formula  symmetry  theory  estimated band gap [eV]
SrSc2O2  Cmmm  ML-DFT-HSE06  0.00